Compound & Space group & System & Functional & Result \\
\hline
orthorhombic AgSc$_2$Se & No. 63 & - & ML-r2SCAN meta-GGA & enthalpy of formation -1.02 eV/atom \\
hexagonal In$_4$N$_5$NbZn$_3$ & No. 194 & - & ML-r2SCAN meta-GGA & enthalpy of formation -0.19 eV/atom \\
orthorhombic InLa$_3$Sn$_4$ & No. 42 & (113) face & ML-r2SCAN meta-GGA & F adsorption energy (r2SCAN) -2.34 eV \\
monoclinic O$_6$WZn$_3$ & No. 4 & - & ML-HSE06 hybrid DFT & predicted electronic band gap 3.88 eV \\